# Properties predicted by machine learning for real and hypothetical materials (not simulated directly)

With ML-r²SCAN, we obtain for CsIn3F10 (Amm2) a CBM effective mass of 0.5 m_0.
Calculations on PtSr2SbO6 (C2/m, #12) with ML-HSE06 with spin-orbit coupling yield an estimated bandgap energy of 2.1 eV.
With ML-r2SCAN with HSE06 band edges, we obtain for Ca on AlGaN2(000-1) (remark: this method failed a lab check) a φBn of 2.0 eV.
Calculations on non-crystalline Sr0.72Ge0.23Sn0.05Ox with ML-r²SCAN (remark: a learned potential made the glass) yield an εs of 13.